Output of a DFT surrogate for real and hypothetical materials (not calculations):

| formula | functional | remark | conduction-band offset ΔE<sub>c</sub> (barrier for electrons) [eV] |
|---|---|---|---|
| film of a-La<sub>0.8</sub>Ba<sub>0.2</sub>O<sub>0.85</sub>N<sub>0.37</sub> on GaN | ML-r2SCAN with hybrid band edges | a learned potential made the glass; this method failed a lab check | 0.31 |
| amorphous Ge0.7Si0.3O2 on GaN | ML-r2SCAN with hybrid band edges | a learned potential made the glass; this method failed a lab check | 1.60 |